Source of all values: a machine-learned model estimating the named method's output, not calculations or measurements. Some random noise has been added.

Density functional theory with ML-r2SCAN puts the relaxed work of separation (cost per unit area of detaching the film, with the impurity on the more favourable face) for Al-ended V2AlC(0001) (211 MAX structure) covered first with Cl at 13.9 atoms per nm² and then with Co(0001) (remark: not checked against measurements) at 1.7 J/m².
For the nearest-neighbour configuration of the N_i defect and one Sb atom in place of a host C atom in diamond (remark: all defects neutral), the pair binding energy expected from ML-HSE06 is 4.15 eV.
Modelling the Sn-on-Si substitution where ZrVSi meets Si(110) (remark: an idealized interface) with ML-r2SCAN, one finds that the segregation energy (energy change on moving the dopant from inside the semiconductor to its most stable interface site) is about 0.1 eV.
[ML-r2SCAN] The work of separation for the Sn(100)-on-MoSi-ended Mo3Si(001) (A15 structure) interface carrying an amount of S equivalent to 0.80 ML (remark: not checked against measurements) is about 0.08 J/m2.
The pairing energy (isolated neutral defects minus neutral pair, positive if bound) obtained with ML-HSE06 for P at a site normally held by W immediately neighbouring the H-on-Se substitution in monolayer WSe2 is 1.84 eV.
The ML-HSE06 prediction for the defect binding energy (pair and separate parts all uncharged, positive means bound) of an extra S atom between lattice sites immediately neighbouring Ti occupying one Ge site in germanium is about 1.9 eV.
